Machine-learning estimates, not calculations

- Pm-3m NdZn(110) on F-43m ZnS(110): ML-r2SCAN+rVV10 (remark: this method failed a lab check: work of separation) work of separation 1.89 J/m²
- face-centered cubic Ac(111)/tetragonal Mn2Au(001): ML-r2SCAN+rVV10 work of separation 2.36 J/m²
- Fm-3m Pb(111) on Pnma Co2Si(100): ML-r2SCAN+rVV10 work of separation 2.62 J/m²
- HfO2(001) (tetragonal zirconia type)/Cu(001) interface: ML-r2SCAN+rVV10 (remark: this method failed a lab check: a work of adhesion's change between two substrates) work of separation 1 J/m²
- I-42d AgInS2(110) on I4mm BaSrTi2O6(100) [perovskite (110)]: ML-r2SCAN+rVV10 work of separation 0.79 J/m²
- AgMg(110) on TiSi2(111) (C54 structure): ML-r2SCAN+rVV10 (remark: this method has passed no lab check, and failed one on pairs that react) work of separation 1.61 J/m²
- cubic Ar(100)/orthorhombic Ca3VN3(100): ML-r2SCAN+rVV10 work of separation 0.16 J/m²
- Pmmn TaNi3(001) on P6/mmm HfB2(0001): ML-r2SCAN+rVV10 work of separation 5.36 J/m²
- cubic HfW2(111)/cubic ZnS(110): ML-r2SCAN+rVV10 (remark: this method failed a lab check: work of separation) work of separation 2.71 J/m²
- cubic TaC(100)/orthorhombic CuSe2(101): ML-r2SCAN+rVV10 work of separation 1.24 J/m²
- tetragonal BaO2(001)/cubic SiGe(110): ML-r2SCAN+rVV10 work of separation 1.41 J/m²
- tetragonal TiSb2(101)/tetragonal AgInS2(101): ML-r2SCAN+rVV10 (remark: this method failed a lab check: work of separation) work of separation 1.05 J/m²